InZn2OF5 in Cmm2, orthorhombic / ML-r2SCAN+rVV10 / formation energy from the elements: -2.48 eV atom⁻¹
Ce2LaKTe4 in R-3m, rhombohedral, (0001) facet / ML-DFT-r2SCAN / work function: 1.34 eV
a-Zr–Ta–Ti–O (14.9 at.% Zr, 9.8 at.% Ta, 7 at.% Ti and 68.3 at.% O) / ML-DFT-r2SCAN (remark: a learned potential made the glass) / ε(0): 22.9
ZnCrF8 in R3 / ML-r2SCAN and HSE06 / low-frequency dielectric constant: 6.32
amorphous La53Si36Al11 oxide / ML-DFT-r2SCAN (remark: a learned potential made the glass) / ΔEf: -3.42 eV atom⁻¹
Be35Bi2RhO39 in P3m1 / ML-DFT-HSE06 / clamped-ion dielectric permittivity ε(∞): 3.45
Hf3Pd in Pm-3n, (100) surface / ML-DFT-r2SCAN / surface energy: 1.91 J/m2
LaAgO2 in P63/mmc, temperature: 300 / ML-DFT-r2SCAN / lattice contribution to the thermal conductivity at 300 K (directional average, single isotope per element, r2SCAN + BTE): 10.5 W/mK
bilayer Ga2Se3 / ML-r2SCAN+rVV10 (remark: this method failed a lab check) / work of separation W_sep: 0.261 J/m2
non-crystalline Sb-Te-Si (24 at.% Te and 7 at.% Si, balance Sb) / ML-r2SCAN with HSE06's shift (remark: a learned potential made the glass; this method failed a lab check) / estimated Tauc band gap: 0.27 eV
VGd4Co10Ge5 in R-3m / ML-DFT-r2SCAN / Drude plasma energy ħΩ_p: 2.25 eV
SrCaBe2Ge2 in R3m / ML-DFT-PBEsol / modulus of elasticity in shear: 43.6 GPa